Estimates, from a fitted model

Each compound, then its ML-estimated lattice constant a [Å]
NaSr2CI3N2 (Fd-3m) = 11.1
Ir0.82Os0.18 (P63/mmc) = 3.13
CdSc2 (I4/mmm) = 3.92
Ba3CuO9Ta2 (P-3m1) = 5.58
As2BiH8I6 (I41/amd) = 9.5
Zn0.95Sr0.05CdO4C4N4 (I-4) = 11.0
CdCl6Mo (R-3) = 6.6
Ca2CuPt3Sn4 (P-4m2) = 4.91
YAgSe2 (R-3m) = 5.16
EuYC4N7 (P63mc) = 7.8
CeTiNi11 (I4/mmm) = 7.0
Pb0.7Al0.3Te (Fm-3m) = 7.4
Au2GaY2 (P42/mnm) = 7.8
Ca2FeO6W (R3) = 5.94
CaCd6 (I23) = 9.3
ZnFe1.9Y0.1O4 (Fd-3m) = 8.7
K4Ge2Au4.2Pd2.8 (R-3m) = 6.10
Cu7F6Se13 (R3) = 6.7
Cu4Br6O (P63mc) = 8.6
Cd0.9573Hg0.0097Ga0.022Cr2Se4 (Fd-3m) = 11.2
BGe4N4Tl (I41/a) = 8.6
Mn3Cu0.24Ge0.76N0.86 (Pm-3m) = 4.46
AgF6K2Pr (Fm-3m) = 8.3
Ce3O6P2 (I4/mmm) = 5.79
Ce2PbSbTe4 (P4/mmm) = 4.83
Nb2GeO (P63/mmc) = 3.45
CuIn (Pm-3m) = 3.67
Dy2FeGe2I4 (I4/mmm) = 7.9
Cl2CoCu3K6O6 (R-3m) = 4.83
MgNi2Tb2 (P4/mbm) = 7.3
Al0.45Ga1.55N2 (P63mc) = 3.28
Zr6Pt2.08Al4.92 (R-3m) = 7.3